ML estimates.

We ran ML-r2SCAN+rVV10 on single-layer WSe2 on a Pt3Sn (111) electrode and found that its unrelaxed work of separation is 0.79 J/m². We ran an ML model of a learned potential on non-crystalline Si43Se57 and found that its density is 3.10 g/cm³. We ran ML-r2SCAN with HSE06's shift on amorphous Y47Mg46Nb7 oxide (remark: a learned potential made the glass; this method failed a lab check) and found that its estimated Tauc gap is 4.67 eV. We ran ML-r2SCAN+U on BaGd2Mn2O7 (P42/mnm) and found that its plasma frequency is 2.06 eV.